Calculated results with some random noise added

1. beta-Ga2O3, single Zr atom replacing Ga adjacent to a vacancy on the Ga sublattice: approximate HSE06 (remark: Zr_Ga–v_Ga can rearrange into a lower defect) transition level below conduction band (0/-2) 2.67 eV
2. rhombohedral LaAlO3, nearest-neighbor pair of a Sr atom occupying a La site and a Sr_La substitution: approximate HSE06 depth of the 0/-2 level below the CBM 5.1 eV
3. tetragonal SrTiO3 [I4/mcm], Mg_Ti-V_Sr pair: approximate HSE06 (remark: sensitive to the host's soft mode; the perfect host can distort, which the reference lacks; the host may rearrange around Mg_Ti–v_Sr(0); Mg_Ti–v_Sr(-4) may not be converged) E_C − ε(0/-4) 2.7 eV
4. alpha-Al2O3 [R-3c], Ca on Al's site next to F on O's site: approximate HSE06 +2/+1 level below the conduction band minimum 7.24 eV
5. diamond-cubic Ge [Fd-3m], substitutional Sb on the Ge sublattice beside S replacing a Ge atom: approximate HSE06 (remark: at or just beyond a band edge in HSE06) ε(+1/-1) measured down from the conduction band edge -0.36 eV
6. wurtzite BeO, F_O substitution: approximate HSE06 charge transition level (+1/-1) below the conduction band minimum 1.65 eV
7. silicon, tin substituting for silicon beside aluminum in place of one silicon atom: approximate HSE06 (remark: Al_Si–Sn_Si(0) may not be converged) distance of the 0/-1 level below the conduction band 0.78 eV
8. 4H-SiC, first-neighbour pair formed by the C_Si substitutional defect and F substituting for C: approximate HSE06 E_C − ε(+3/+2) 1.99 eV